{"compound": "cesium yttrium molybdenum oxide CsYMo2O8", "space_group": "P2/c, no. 13", "method": "ML-r2SCAN", "reflectance below the gap": 0.086}
{"compound": "La1 O6 Pr2 Sc1", "space_group": "R-3, no. 148", "method": "ML-r2SCAN", "reflectance below the gap": 0.127}
{"compound": "iron tungsten niobium oxide FeWNbO6", "space_group": "P42nm, no. 102", "method": "ML-r2SCAN+U and HSE06", "reflectance below the gap": 0.175}
{"compound": "As6 Nb3 O24 Sb1", "space_group": "R3, no. 146", "method": "ML-r2SCAN", "reflectance below the gap": 0.097}
{"compound": "Mg4MnTe5", "space_group": "I-4", "method": "ML-HSE06", "reflectance below the gap": 0.151}
{"compound": "calcium bismuth copper selenide CaBiCuSe3", "space_group": "P21/m, no. 11", "method": "ML-r2SCAN+rVV10 and HSE06", "reflectance below the gap": 0.245}
{"compound": "cesium holmium mercury telluride CsHoHgTe3", "space_group": "Cmcm, no. 63", "method": "ML-r2SCAN and r2SCAN+rVV10", "reflectance below the gap": 0.204}
{"compound": "cadmium zirconium oxide Cd2ZrO4", "space_group": "C2/m, no. 12", "method": "ML-r2SCAN", "reflectance below the gap": 0.123}